Estimates for ideal, clean interfaces

We ran ML-predicted r2SCAN+rVV10 on Pmmn Ag3Sn(001) on Pmc21 ScAlN2(100) [wurtzite (11-20)] (remark: this method failed a lab check: work of separation) and found that its work of separation (WoS) is 1.24 J/m^2. When Ag(001) on ZnGa₂O₄(001) is calculated with ML-predicted r2SCAN+rVV10 (remark: this method failed a lab check: a work of adhesion's change between two substrates), the interfacial cleavage energy is 1.15 J/m^2. When I4/mmm SrGa4(112) on Fm-3m PbF2(110) is calculated with ML-predicted r2SCAN+rVV10 (remark: this method failed a lab check: work of separation), the work of separation (WoS) is 0.75 J/m^2. When the Pm3̄m TbZn(110)/P4/mmm TiAlN₂(001) [rock salt (100)] interface is calculated with ML-predicted r2SCAN+rVV10, the work of separation (WoS) is 2.27 J/m^2.